Surrogate-model predictions

- monoclinic HfO2, complex of a N interstitial defect and a Lu dopant on a Hf site: ML-hybrid DFT (HSE06) binding energy (energy cost of separating the pair) for neutral defects 2.58 eV
- tetragonal ZrO2 (space group P42/nmc, No. 137), Fe hopping between interstitial positions, tetragonal, q=0: ML-predicted DFT (r2SCAN) migration barrier 1.39 eV